Estimated by a model fitted to DFT

Q: What does surrogate r²SCAN+rVV10 give for Ti₃O(0001) [P3̄1c]/MgAu(111) [Pm3̄m]?
A: The work of separation is 3.2 J/m².

Q: What does surrogate r²SCAN+rVV10 give for IrSi(011) [Pnma]/NaN₃(011̄2) [R3̄m] (remark: this method failed a lab check: work of separation)?
A: The work of separation is 0.89 J/m².

Task: estimate the surrogate r²SCAN+rVV10 result for HfW₂(100) [Fd3̄m]/BiOF(001) [P4/nmm] (remark: this method failed a lab check: work of separation).
Answer: work of separation 1.55 J/m²

Q: What does surrogate r²SCAN+rVV10 give for Fm-3m NdSb(100) on P2/c ScNbO4(010) (remark: this method failed a lab check: work of separation)?
A: The work of separation is 0.67 J/m².

Task: estimate the surrogate r²SCAN+rVV10 result for NiSb(101̄0) [P6₃/mmc]/ZrB₁₂(100) [Fm3̄m].
Answer: work of separation 1.64 J/m²

Task: estimate the surrogate r²SCAN+rVV10 result for Au(111) [Fm3̄m]/YIr₂(111) [Fd3̄m].
Answer: work of separation 3.35 J/m²

Q: What does surrogate r²SCAN+rVV10 give for TmAu(110) [Pm3̄m]/Ta₂Si(112) [I4/mcm]?
A: The work of separation is 3.07 J/m².

Task: estimate the surrogate r²SCAN+rVV10 result for P4/mbm Nb3B2(110) on F-43m BP(110) (remark: this method failed a lab check: work of separation).
Answer: work of separation 4.19 J/m²

Q: What does surrogate r²SCAN+rVV10 give for P42/m La2Pd2O5(100) on Cm ScAl3N4(010) [wurtzite (11-20)]?
A: The work of separation is 1.28 J/m².

Q: What does surrogate r²SCAN+rVV10 give for TiO₂(112) [I4₁/amd]/Ga₂O₃(101̄1) [R3̄c]?
A: The work of separation is 1.2 J/m².

Q: What does surrogate r²SCAN+rVV10 give for TiGa₃(112) [I4/mmm]/Ti(101̄1) [P6₃/mmc]?
A: The work of separation is 3.68 J/m².

Task: estimate the surrogate r²SCAN+rVV10 result for Mg(0001) on MgCO3(10−14) (calcite structure) (remark: this method failed a lab check: a work of adhesion's change between two substrates).
Answer: work of separation 0.37 J/m²